Fm-3m YSb(100) on P63mc ZnO(11-20) was studied in ML-r2SCAN+rVV10 (remark: this method failed a lab check), where its work of separation equals 1.26 J/m².
Within ML-r2SCAN+rVV10, cubic LaPt$_{2}$(111) on a hexagonal TaSi$_{2}$(0001) substrate (remark: this method failed a lab check) is found to have a work of separation of 3.25 J/m².
cubic MgSe(100) on a cubic PbSe(100) substrate, fit 2 was studied in ML-r2SCAN+rVV10 (remark: this method failed a lab check), where its work of separation equals 0.49 J/m².
D019 Ti$_{3}$Al(10$\bar{1}$0) on an orthorhombic LiC(011) substrate was studied in ML-r2SCAN+rVV10 (remark: this method failed a lab check), where its work of separation equals 1.82 J/m².
Within ML-r2SCAN+rVV10, CrB-type TaB(010) on a rhombohedral NiS(11$\bar{2}$0) substrate (remark: this method failed a lab check) is found to have a work of separation of 4.30 J/m².
Within ML-r2SCAN+rVV10, I41/a BaMoO4(001) on I4/mmm Ba4As2O(001) (remark: this method failed a lab check) is found to have a work of separation of 0.68 J/m².
Within ML-r2SCAN+rVV10, hexagonal Pt$_{2}$Ge(11$\bar{2}$1) on a cubic CrN(100) substrate (remark: this method failed a lab check) is found to have a work of separation of 2.02 J/m².
tetragonal YSi$_{2}$(103) on a hexagonal NdGa$_{2}$(10$\bar{1}$2) substrate was studied in ML-r2SCAN+rVV10 (remark: this method failed a lab check), where its work of separation equals 1.94 J/m².
hexagonal Sr(0001) on a tetragonal Cr$_{5}$B$_{3}$(101) substrate was studied in ML-r2SCAN+rVV10 (remark: this method failed a lab check), where its work of separation equals 2.39 J/m².
Within ML-r2SCAN+rVV10, cubic YMg(111) on a tetragonal SnO$_{2}$(100) substrate (remark: this method failed a lab check) is found to have a work of separation of 4.63 J/m².
α-GaGeTe(0001) on a cubic GeTe(111) substrate was studied in ML-r2SCAN+rVV10 (remark: this method failed a lab check), where its work of separation equals 0.31 J/m².
Within ML-r2SCAN+rVV10, hexagonal NbSe$_{2}$(0001) on a cubic SrTiO$_{3}$(110) substrate (remark: this method failed a lab check) is found to have a work of separation of 0.35 J/m².
Within ML-r2SCAN+rVV10, cubic RbCl(100) on a eulytine-type Bi$_{4}$Ge$_{3}$O$_{12}$(100) substrate (remark: this method failed a lab check) is found to have a work of separation of 0.44 J/m².
Within ML-r2SCAN+rVV10, monoclinic Nb$_{6}$C$_{5}$(11$\bar{1}$) on an α-CaF$_{2}$(111) substrate (remark: this method failed a lab check) is found to have a work of separation of 0.87 J/m².
Pnma LaYO3(001) on Pn-3m Cu2O(110) was studied in ML-r2SCAN+rVV10 (remark: this method failed a lab check), where its work of separation equals 1.71 J/m².
orthorhombic La$_{2}$TiO$_{5}$(001) on a monoclinic Y$_{2}$GeO$_{5}$(20$\bar{1}$) substrate was studied in ML-r2SCAN+rVV10 (remark: this method failed a lab check), where its work of separation equals 1.58 J/m².